ML estimates (not calculations).

## NiSiF6 (R-3)
ML-r2SCAN+U+rVV10 results
remark: without LO-TO splitting
highest zone-center phonon: 757 cm⁻¹